Estimates, from a fitted model

# ML-estimated lattice thermal conductivity [W/(m K)]; ML-estimated bulk modulus B [GPa]
Yb$_{0.94}$Fe$_{3.2}$Ru$_{0.8}$Sb$_{12.07}$ is 1.20 92
La$_{0.89}$Fe$_4$Sb$_{11.92}$As$_{0.1}$ is 1.48 91
MoNb$_3$Se$_6$ is 4.61 92
CoGaO2 is 20.1 188
Li5Be2Sb6 is 2.26 36.4
AsSeW is 7.5 98
Ag0.9AlZn0.1Se2 is 0.65 57
NaInGeS$_4$ is 1.58 24.2